| formula | space group | case | theory | remark | result |
|---|---|---|---|---|---|
| amorphous ZrLaOxNy (Zr:La = 68:32, O:N = 65:35) | - | - | ML-r2SCAN+rVV10 | a learned potential made the glass | mass density 5.74 g/cm³ |
| K3OsNb2O9 | P-3m1, no. 164 | - | ML-r²SCAN | - | mh* 1.99 m0 |
| BaPtO3 (010) surface | C2/m, no. 12 | - | ML-r²SCAN | - | surface energy per unit area 0.89 J/m2 |
| CuMgScSe3 | Cmcm | - | ML-r²SCAN | - | mh* 0.65 m0 |
| PtCoO2 on top of zinc selenide (110) | - | - | ML-r²SCAN | - | interfacial energy -0.91 J/m2 |
| BGeTaO6 | P1, no. 1 | - | ML-r²SCAN | - | me* 1.51 m0 |
| CaLa5In6 | Cm | - | ML-r²SCAN | - | intraband plasma frequency 2.32 eV |
| HfTaCN (10-14) surface | R-3m, no. 166 | - | ML-r²SCAN | - | surface energy per unit area 1.72 J/m2 |
| Ru2Si on top of germanium(001) | - | - | ML-r2SCAN with HSE06 band edges | this method failed a lab check | Ec − EF at the interface 0.62 eV |
| barium monogermanide on top of CdZnTe2(001) | - | - | ML-r²SCAN | - | interfacial energy -1.22 J/m2 |
| strontium hafnate (001) covered by antimony(0001) | - | - | ML-r2SCAN+rVV10 with HSE06 band edges | - | Ec − EF at the interface 2.58 eV |
| amorphous Hf0.49Al0.37Sr0.14O1.675 | - | - | ML-r²SCAN | a learned potential made the glass | static relative permittivity 14.1 |
| MgCu2O4 | I41/a, no. 88 | oxygen vacancy hopping, ion charge: -2, path: the easiest | ML-HSE06 on a learned potential's paths | - | E_mig 1.10 eV |
| largely disordered Zr3Cr/a-Al2O3 stack, with 7 interfacial O atoms per nm² | - | - | ML-r²SCAN | a learned potential made the glass; this method failed a lab check | eWF 3.44 eV |
| NbS2I2 (11-1) surface | C2/m, no. 12 | - | ML-r2SCAN+D4 | - | surface energy per unit area 0.16 J/m2 |
| ordered GeSe0.5S0.5 | Pmc21, no. 26 | boron incorporated on the germanium sublattice (B_Ge) | an ML model of the study of a defect (r2SCAN+rVV10, against HSE06's band edges) | further charges may be stable | defect formation energy at mid-gap under the most favorable growth conditions 1.81 eV |